Properties predicted by machine learning for possibly hypothetical materials

Cs4LaHfTe12Pt6 (R-3m), (0001) surface by an ML model of the study of adsorption in HSE06 (starting from r2SCAN's structures) => S adsorption energy (HSE06) 0.21 eV
Fe₃GaNi₁₂(101) (P4/mmm) by ML-RPBE => DFT-RPBE adsorption energy E_ads of H -0.52 eV
YCu3S4 (Pmn21), (160) surface by ML-r2SCAN => r2SCAN-calculated hydrogen adsorption energy ΔE_H -0.50 eV
Mn3Ag (P63/mmc), (11-22) surface by an ML model of the study of adsorption in HSE06+D4 (starting from r2SCAN's structures) => E_ads of OH (HSE06+D4) -1.16 eV
ScTe₄Y₅(211) (Pm-3m) by ML-r2SCAN => ΔE_OH* (r2SCAN) -2.72 eV
InTa2N4 (Cmcm), (130) surface by ML-RPBE => DFT-RPBE adsorption energy E_ads of H -0.37 eV
CoSi₂(10-11) (P6/mmm) by ML-RPBE => OH adsorption energy (RPBE) -0.46 eV
Ca₂NiRhSn₂(010) (Pmc2₁) by an ML model of the study of adsorption in HSE06+D4 (starting from r2SCAN's structures) => H* adsorption energy ΔE_ads (hybrid DFT, HSE06+D4) -0.65 eV
AgCu₃Pd₈Te₁₂(0001) (P-3m1) by an ML model of the study of adsorption in HSE06+D4 (starting from r2SCAN's structures) => O* adsorption energy ΔE_ads (hybrid DFT, HSE06+D4) 1.97 eV
CaIr₂₈U₄Zn₇(111) (Cmcm) by ML-RPBE => DFT-RPBE adsorption energy E_ads of C 1.58 eV
Al₂Cu₃Ti₃(112) (Pmmm) by an ML model of the study of adsorption in HSE06+D4 (starting from r2SCAN's structures) => E_ads of OH (HSE06+D4) -2.23 eV
Ce₂CrN₃(103) (Immm) by an ML model of the study of adsorption in HSE06+D4 (starting from r2SCAN's structures) => H* adsorption energy ΔE_ads (hybrid DFT, HSE06+D4) -0.97 eV
BiNOSnTl₄(100) (Pmn2₁) by an ML model of the study of adsorption in HSE06 (starting from r2SCAN's structures) => F adsorption energy (HSE06) -0.13 eV
CuGeO₃(110) (Pna2₁) by an ML model of the study of adsorption in HSE06 (starting from r2SCAN's structures) => E_ads of H₂O (HSE06) -0.95 eV
Bi₁₀Sc₂Zn₅Zr₃(0001) (P6₃/m) by ML-RPBE => DFT-RPBE adsorption energy E_ads of H 0.00 eV
Al₄Ga₃V(411) (I4/mcm) by ML-r2SCAN => r2SCAN-calculated hydrogen adsorption energy ΔE_H -0.43 eV